Values estimated by a neural network (not simulated directly)

- lanthanum oxide (La$_{2}$O$_{3}$) (space group Ia$\bar{3}$, #206), Mg-on-La substitution (Mg$_\text{La}$): an ML model of the study of a defect (r2SCAN, against HSE06's band edges) (remark: further charges may be stable) formation energy of the defect with the Fermi level at mid-gap, under growth conditions that favour it 1.56 eV